formula & symmetry & case & method & remark & defect formation energy at mid-gap [eV] \\
\hline
KHgAt$_3$H$_3$Au & I$\bar{4}$c2, #120 & potassium vacancy (VK), at the allowed chemical potentials that minimize its formation energy & ML-r2SCAN+rVV10 with HSE06 band edges & further charges may be stable & 0.9 \\
LaSb$_3$O$_9$ & P2$_1$/m, #11 & antimony vacancy (VSb), at the allowed chemical potentials that minimize its formation energy & ML-r2SCAN with HSE06 band edges & further charges may be stable & 7.8 \\
Ca$_2$PtSnO$_6$ & P2$_1$/c, #14 & nitrogen substitutional on oxygen (NO), at the allowed chemical potentials that minimize its formation energy & ML-r2SCAN with HSE06 band edges & further charges may be stable & 4.2 \\
Sn$_2$O(SO$_4$) (tin(II) oxysulfate) & P$\bar{4}$2$_1$c, #114 & aluminum substitutional on tin (AlSn), at the allowed chemical potentials that minimize its formation energy & ML-r2SCAN with HSE06 band edges & further charges may be stable & 2.4 \\